Machine-learning estimates, not calculations

zircon-type ZrSiO4, diffusion of O-site S via O vacancies, 2- charge state; ML-predicted HSE06 hybrid DFT; migration barrier: 4.35 eV